## intermetallic Hf2Pd3Ag (P4mm), neutral Hf vacancy, Hf-rich conditions
ML-r2SCAN results
E_form: 3.6 eV

## amorphous GeSiAsSeS (atomic ratio Ge:Si:As:Se:S = 13:12:13:43:19)
an ML model of a learned potential results
mass density ρm: 3.4 g/cm3

## amorphous Co58B26Si16
ML-r2SCAN results
remark: a learned potential made the glass
material density: 7.3 g/cm3

## ordered Sn0.75Ge0.25S2 (R-3m)
ML-r2SCAN and r2SCAN+rVV10 results
high-frequency dielectric constant: 7.0

## Nb3Be3Ga2 (Cmcm), Ga and Be on each other's sites, charge: 0
ML-r2SCAN results
energy cost of swapping two nearby atoms: 0.8 eV

## La2V3BiCO14 (C2/c)
ML-r2SCAN results
effective hole mass: 5 m₀

## ZnPdF6 (zinc palladium fluoride) (R-3), Si at the F position
ML-r2SCAN with HSE06 band edges results
remark: further charges may be stable
(0/+1) thermodynamic transition level above the valence band edge: 2.3 eV

## Ta2B/GaP(001)
ML-r2SCAN with HSE06 band edges results
remark: this method failed a lab check
Schottky barrier Φn: 1.0 eV

## Ga2BrO4F2 (Pnma), Te at the Br position
ML-r2SCAN with HSE06 band edges results
remark: further charges may be stable
(−1/0) thermodynamic transition level above the valence band edge: 2.6 eV

## SnSe2 (tin selenide) (Ibam), (011) surface
ML-r2SCAN+rVV10 results
ionization energy: 6.2 eV

## Ca5Zn7Si6Ru8Rh2 (P4/nmm)
ML-r2SCAN results
enthalpy of formation: -0.6 eV per atom

## Ba3FeSbO7 (I4mm), (001) surface, from the bulk band edges
ML-HSE06 results
ionization energy: 3.8 eV

## NaLiHgI4 (sodium lithium mercury iodide) (Imma), Li interstitial migration, ion charge: 1, path: the easiest
ML-HSE06 on a learned potential's paths results
migration energy barrier: 0.2 eV

## MgCo3O4 (magnesium cobalt oxide) (Pmn2_1), Li at the Co position
ML-r2SCAN with HSE06 band edges results
remark: further charges may be stable
(−1/0) thermodynamic transition level above the valence band edge: 0.9 eV

## Rb2PuO2Cl4 (C2/m)
ML-HSE06 results
predicted bandgap: 2.9 eV

## intermetallic LiTiPdGa (P-3m1), (0001) surface
ML-PBEsol results
WF: 2.8 eV